# Properties predicted by machine learning for materials that may not exist (not first-principles results)

We ran ML-DFT-r2SCAN on a (110)-oriented TaFe2KO6 surface (Pa-3, no. 205) and found that its surface formation energy is 0.93 J/m^2. When a (112)-oriented Au3Ca5 surface (I4/mcm, no. 140) is calculated with ML-DFT-r2SCAN, the surface formation energy is 0.65 J/m^2. When a (111)-oriented ZrHf24Y7O8 surface (Pmmm, no. 47) is calculated with ML-DFT-r2SCAN, the surface formation energy is 1.78 J/m^2. When a (100)-oriented BaCH4 surface (P-43m, no. 215) is calculated with ML-DFT-r2SCAN, the surface formation energy is 0.26 J/m^2. We ran ML-r2SCAN+rVV10 on a (001)-oriented CuCo2Zn3Zr2 surface (Cmcm, no. 63) and found that its surface formation energy is 1.98 J/m^2. When a (114)-oriented Ru2LaSi2 surface (I4/mmm, no. 139) is calculated with ML-DFT-r2SCAN, the surface formation energy is 1.74 J/m^2. When a (010)-oriented SnPtO4 surface (Pmn21, no. 31) is calculated with ML-DFT-r2SCAN, the surface formation energy is 1.55 J/m^2. When a (001)-oriented Al2Zn9Ba3 surface (Immm, no. 71) is calculated with ML-DFT-r2SCAN, the surface formation energy is 0.60 J/m^2. When a (100)-oriented Zn2Mg4LiBTe8 surface (I-4m2, no. 119) is calculated with ML-DFT-r2SCAN, the surface formation energy is 0.32 J/m^2. We ran ML-DFT-r2SCAN on a (110)-oriented Au2Pd5 surface (C2/c, no. 15) and found that its surface formation energy is 1.54 J/m^2. We ran ML-DFT-r2SCAN on a (11-22)-oriented CrZr4Si3 surface (P-31m, no. 162) and found that its surface formation energy is 2.00 J/m^2. We ran ML-DFT-r2SCAN on a (010)-oriented GeAs2Se4 surface (Cm, no. 8) and found that its surface formation energy is 0.25 J/m^2.